compound	symmetry	system	functional	ionization energy [eV]
(010) orthorhombic GeAs₂ surface	Pmc2₁	-	ML-r2SCAN	5.37
CaAg2O2	P-3m1	(11-22) surface	ML-r2SCAN	4.56
(001) orthorhombic GaSbTe surface	Pnma	-	ML-r²SCAN+rVV10	5.14
(100) orthorhombic Ba₄Sn₂Ga₃Ta₃O₁₈ surface	Imm2	-	ML-r2SCAN	5.31
(100) monoclinic HNbTiO₅ surface	P2₁/c	-	ML-r²SCAN+rVV10	7.82
(110) monoclinic ZnC₂ surface	P2	-	ML-r2SCAN	4.86
In2AsP	Cmmm	(110) surface	ML-r2SCAN	5.26
(201̄) monoclinic Ag₂WO₄ surface	C2/m	-	ML-r2SCAN	6.05